Predictions of a model fitted to DFT for possibly hypothetical materials

Calculations on the HfO2/BaSi interface with ML-DFT-r2SCAN (remark: a learned potential made the glass) yield a unrelaxed work of separation of 2.06 J/m².
With ML-DFT-r2SCAN, we obtain for the HfO2/GaOs interface (remark: a learned potential made the glass) a unrelaxed work of separation of 1.06 J/m².
Calculations on the HfO2/crystalline Cr3W interface with ML-DFT-r2SCAN (remark: a learned potential made the glass) yield a unrelaxed work of separation of 3.09 J/m².
With ML-DFT-r2SCAN, we obtain for the SiO2/CaTc interface (remark: a learned potential made the glass) a unrelaxed work of separation of 2.39 J/m².
With ML-DFT-r2SCAN, we obtain for TaSr on amorphous HfO2 (remark: a learned potential made the glass) a unrelaxed work of separation of 2.52 J/m².
With ML-DFT-r2SCAN, we obtain for the SiO2/TlTi interface (remark: a learned potential made the glass) a unrelaxed work of separation of 0.26 J/m².
With ML-DFT-r2SCAN, we obtain for the HfO2/NbSr interface (remark: a learned potential made the glass) a unrelaxed work of separation of 2.55 J/m².
With ML-DFT-r2SCAN, we obtain for the ZrO2/SrMo interface (remark: a learned potential made the glass) a unrelaxed work of separation of 2.86 J/m².
With ML-DFT-r2SCAN, we obtain for the HfO2/AgIr interface, with 2 interfacial O atoms per nm² (remark: a learned potential made the glass) a unrelaxed work of separation of 1.82 J/m².
Calculations on the Al2O3/largely disordered IrTi interface with ML-DFT-r2SCAN (remark: a learned potential made the glass) yield a unrelaxed work of separation of 3.75 J/m².
Calculations on the Al2O3/largely disordered Ru3Pb interface, with 2 interfacial O atoms per nm² with ML-DFT-r2SCAN (remark: a learned potential made the glass) yield a unrelaxed work of separation of 1.55 J/m².
With ML-DFT-r2SCAN, we obtain for largely disordered AgTl on amorphous HfO2 (remark: a learned potential made the glass) a unrelaxed work of separation of 0.38 J/m².